A fitted model's guesses for known or invented materials (not first-principles results)

When Mg4ZnS5 (I41/a, #88) is calculated with ML-DFT-r2SCAN, the shear modulus is 45.9 GPa.